Estimates for ideal, clean interfaces

formula & theory & remark & work of separation [J/m2] \\
\hline
Ni$_3$Ge(110) [Pm-3m]/PdCu$_3$(110) [Pm-3m] junction & surrogate r2SCAN+rVV10 & - & 4.7 \\
Sn(101) [I4$_1$/amd]/Pr(0001) [P6$_3$/mmc] junction & surrogate r2SCAN+rVV10 & - & 2.26 \\
Pm-3m LaSn3(111) on Fm-3m Li2S(111) & surrogate r2SCAN+rVV10 & this method failed a lab check: work of separation & 0.51 \\
Cu(100) [Fm-3m]/HoMg(100) [Pm-3m] junction & surrogate r2SCAN+rVV10 & - & 2.78 \\
Mg(0001) on Sc-ended ScB2(0001) (aluminium diboride structure) & surrogate r2SCAN+rVV10 & this method has passed no lab check, and failed one on pairs that react & 1.93 \\
Pm-3m NdCd(111) on F-43m ScAuSn(110) & surrogate r2SCAN+rVV10 & this method failed a lab check: work of separation & 2.19 \\
LaTe(100) [Fm-3m]/GeSe(100) [Pnma] junction & surrogate r2SCAN+rVV10 & this method failed a lab check: work of separation & 1.02 \\
Pm-3m MgPd(111) on P63/mcm Hf5Si3(0001) & surrogate r2SCAN+rVV10 & - & 4.14 \\
YSi$_2$(11-20) [P6/mmm]/YbSi$_2$(11-20) [P6/mmm] junction & surrogate r2SCAN+rVV10 & - & 1.4 \\
C2/m In2Si2O7(010) on Fm-3m NaF(100) & surrogate r2SCAN+rVV10 & - & 0.93 \\
Pm-3n Nb3Sn(100) on C2/m AlNbO4(20-1) & surrogate r2SCAN+rVV10 & this method failed a lab check: work of separation & 1.17 \\
InTe(110) [Fm-3m]/PdS(100) [P4$_2$/m] junction & surrogate r2SCAN+rVV10 & this method failed a lab check: work of separation & 0.99 \\
Ag(100) [Fm-3m]/FePd(101) [P4/mmm] junction & surrogate r2SCAN+rVV10 & - & 2.63 \\
TaSe$_3$(001) [P2$_1$/m]/Pt$_2$Ge(10-10) [P-62m] junction & surrogate r2SCAN+rVV10 & - & 1.19 \\
RbErS$_2$(10-11) [R-3m]/K$_2$O(111) [Fm-3m] junction & surrogate r2SCAN+rVV10 & - & 0.46 \\
TaAs$_2$(20-1) [C2/m]/PdGa(100) [P2$_1$3] junction & surrogate r2SCAN+rVV10 & - & 1.84 \\
LaMg$_3$(111) [Fm-3m]/MgAg(111) [Pm-3m] junction & surrogate r2SCAN+rVV10 & - & 2.13 \\
Ba(110) on Mo-ended Mo2B(001) (CuAl2 structure) & surrogate r2SCAN+rVV10 & this method has passed no lab check, and failed one on pairs that react & 1.95 \\
KAlF$_4$(001) [P4/mbm]/ZnAl$_2$S$_4$(100) [Fd-3m] junction & surrogate r2SCAN+rVV10 & - & 0.22 \\
Os(0001) in contact with rhombohedral MoB2-structured MoB$_2$(10−14) & surrogate r2SCAN+rVV10 & this method has passed no lab check, and failed one on pairs that react & 4.42 \\
BeTe(110) [F-43m]/AgGaS$_2$(101) [I-42d] junction & surrogate r2SCAN+rVV10 & - & 0.35 \\
SnO(001) [P4/nmm]/Ag$_2$ZnSnS$_4$(001) [I-42m] junction & surrogate r2SCAN+rVV10 & - & 0.64 \\
Pm-3n Nb3Pt(110) on Pm-3m YPd3(110) & surrogate r2SCAN+rVV10 & - & 4.26 \\
Pd(100) [Fm-3m]/Sb$_2$Te$_3$(0001) [R-3m] junction & surrogate r2SCAN+rVV10 & this method failed a lab check: work of separation & 1.79 \\
Mo$_3$B$_2$(110) [P4/mbm]/MgCl$_2$(0001) [P-3m1] junction & surrogate r2SCAN+rVV10 & this method failed a lab check: work of separation & 0.36 \\
CaAg(001) [Cmcm]/Nb(110) [Im-3m] junction & surrogate r2SCAN+rVV10 & - & 2.01 \\
Pm-3n Nb3Te(100) on F-43m NiMnSb(111) & surrogate r2SCAN+rVV10 & - & 3.37 \\
TiB(001) [Pnma]/AgInSe$_2$(103) [I-42d] junction & surrogate r2SCAN+rVV10 & this method failed a lab check: work of separation & 2.48 \\
P-3m1 CaMg2As2(0001) on I41/amd CaCrO4(100) & surrogate r2SCAN+rVV10 & - & 1.01 \\
Pm-3m VIr3(111) on P-31c Ti3O(10-10) & surrogate r2SCAN+rVV10 & - & 4.66 \\
Al(100) [Fm-3m]/Rb$_2$O(111) [Fm-3m] junction & surrogate r2SCAN+rVV10 & this method failed a lab check: work of separation & 0.42 \\
Nb$_3$Se$_4$(11-20) [P6$_3$/m]/BaTe$_2$(100) [I4/mcm] junction & surrogate r2SCAN+rVV10 & this method failed a lab check: work of separation & 0.66 \\